- TiIr/InGaP2(001) stack: ML-r2SCAN with HSE06 band edges (remark: this method failed a lab check) n-type SBH 0.66 eV
- La6AsP2Te3 (space group C2/m), (10-1)-oriented surface: ML-r2SCAN+rVV10 work function 2.91 eV